Machine-learning estimates for known or invented materials (not simulated directly)

## WSr2TeO8 in P2/c
ML-r2SCAN meta-GGA results
mass per unit volume: 5.93 g/cm^3

## Rh12Ce4Si in Im-3m
ML-r2SCAN meta-GGA results
avg. Im ε_inter for λ from 800 to 2500 nm: 39.8